formula  theory  remark  conduction offset (film less substrate) [eV]
NdScO3(001) (Pnma)/Bi2Te3(0001) (R-3m) stack  ML-r2SCAN+rVV10 with HSE06 band edges  4f levels left out  4.4
TlCl(110) (Pm-3m)/CdF2(111) (Fm-3m) stack  ML-r2SCAN+rVV10 with HSE06 band edges  -  0.1